Machine-learning estimates, not calculations

When Os(0001) on ZrSi(210) (FeB structure) is calculated with ML-estimated r2SCAN+rVV10 (remark: this method has passed no lab check, and failed one on pairs that react), the work of separation is 3.9 J/m².
When R-3c Cr2O3(01-12) grown on R-3 BaSnF6(10-10) is calculated with ML-estimated r2SCAN+rVV10, the work of separation is 0.8 J/m².
When Li(110) on wurtzite-structured AlN(10$\bar{1}$0) is calculated with ML-estimated r2SCAN+rVV10 (remark: this method failed its lab check), the work of separation is 1.6 J/m².
When P63/mmc TiSe(10-10) on R-3m Sr3V2O8(0001) is calculated with ML-estimated r2SCAN+rVV10 (remark: this method failed a lab check: work of separation), the work of separation is 0.3 J/m².
When ThN(110)/Pd(100) is calculated with ML-estimated r2SCAN+rVV10, the work of separation is 3.7 J/m².
When Fe(110) on orthorhombic perovskite-structured CaTiO$_3$(100) is calculated with ML-estimated r2SCAN+rVV10 (remark: this method failed a lab check: a work of adhesion's change between two substrates), the work of separation is 1.6 J/m².
We ran ML-estimated r2SCAN+rVV10 on NbP(001)/Y$_2$Si$_2$O$_7$(110) (remark: this method failed a lab check: work of separation) and found that its work of separation is 2 J/m².
We ran ML-estimated r2SCAN+rVV10 on Sr(111) on Co2Si-structured Ni$_2$Si(101) (remark: this method has passed no lab check, and failed one on pairs that react) and found that its work of separation is 2.3 J/m².